## AlGaAs (75% Al)/CdMgS (62.5% Cd) heterojunction, coherently strained to (110)-oriented Ge
ML-HSE06+SOC results
remark: this method failed a lab check
valence band step from Cd0.625Mg0.375S to Al0.75Ga0.25As: 1.5 eV

## In0.75Al0.0625Ga0.1875As/GaAs heterojunction, coherently strained to (001)-oriented AlAs0.25Sb0.75
ML-HSE06+SOC results
remark: this method failed a lab check
valence band step from GaAs to In0.75Al0.0625Ga0.1875As: -0.3 eV

## MgS0.75Se0.125Te0.125/GaAs on GaAs(001)
ML-HSE06+SOC results
remark: this method failed a lab check
valence band step from GaAs to MgS0.75Se0.125Te0.125: -1.5 eV

## Al0.625Ga0.375As/GaAs0.5P0.5 on GaAs(001)
ML-HSE06+SOC results
remark: this method failed a lab check
valence band step from GaAs0.5P0.5 to Al0.625Ga0.375As: -0.2 eV

## Si0.09375Ge0.90625/Si0.4375Ge0.5625 on Si(001)
ML-HSE06+SOC results
remark: this method failed a lab check
valence band step from Si0.4375Ge0.5625 to Si0.09375Ge0.90625: 0.4 eV

## CdS/HgCdTe (68.75% Hg) heterojunction, coherently strained to (001)-oriented Zn0.125Cd0.875Te
ML-HSE06+SOC results
remark: this method failed a lab check
valence band step from Hg0.6875Cd0.3125Te to CdS: -1.1 eV

## HgCdTe (68.75% Hg)/Cd0.8125Mg0.1875Se0.25Te0.75 heterojunction, coherently strained to (001)-oriented CdTe
ML-HSE06+SOC results
remark: this method failed a lab check
valence band step from Cd0.8125Mg0.1875Se0.25Te0.75 to Hg0.6875Cd0.3125Te: 0.5 eV

## GaAs0.1875Sb0.8125/GaAs0.9375P0.0625 on In0.3125Ga0.6875As(001)
ML-HSE06+SOC results
remark: this method failed a lab check
valence band step from GaAs0.9375P0.0625 to GaAs0.1875Sb0.8125: 0.7 eV

## In0.375Al0.625As0.625P0.375/Zn0.125Cd0.25Mg0.625S on Ge(001)
ML-HSE06+SOC results
remark: this method failed a lab check
valence band step from Zn0.125Cd0.25Mg0.625S to In0.375Al0.625As0.625P0.375: 1.8 eV

## Al0.625Ga0.375N/In0.1875Ga0.8125N on In0.0625Al0.9375N(10−10)
ML-HSE06+SOC results
remark: this method failed a lab check
valence band step from In0.1875Ga0.8125N to Al0.625Ga0.375N: -0.8 eV

## In0.125Ga0.875As/Al0.125Ga0.875P on Al0.25Ga0.75P(110)
ML-HSE06+SOC results
remark: this method failed a lab check
valence band step from Al0.125Ga0.875P to In0.125Ga0.875As: 0.9 eV

## AlGaSb (6.25% Al)/In0.4375Al0.1875Ga0.375As heterojunction, coherently strained to (110)-oriented GaAs0.625Sb0.375
ML-HSE06+SOC results
remark: this method failed a lab check
valence band step from In0.4375Al0.1875Ga0.375As to Al0.0625Ga0.9375Sb: 1.0 eV

## AlGaSb (81.25% Al)/AlGaSb (87.5% Al) heterojunction, coherently strained to (110)-oriented InAs
ML-HSE06+SOC results
remark: this method failed a lab check
valence band step from Al0.875Ga0.125Sb to Al0.8125Ga0.1875Sb: 0.0 eV

## InAs/Al0.875Ga0.125As0.125Sb0.875 heterojunction, coherently strained to (001)-oriented In0.0625Ga0.9375Sb
ML-HSE06+SOC results
remark: this method failed a lab check
valence band step from Al0.875Ga0.125As0.125Sb0.875 to InAs: -0.2 eV

## In0.9375Ga0.0625As0.875Sb0.125/In0.5Al0.5Sb on Al0.1875Ga0.8125Sb(001)
ML-HSE06+SOC results
remark: this method failed a lab check
valence band step from In0.5Al0.5Sb to In0.9375Ga0.0625As0.875Sb0.125: -0.4 eV

## In0.5Ga0.5P/Si0.9375Sn0.0625 on GaAs(001)
ML-HSE06+SOC results
remark: this method failed a lab check
valence band step from Si0.9375Sn0.0625 to In0.5Ga0.5P: -0.4 eV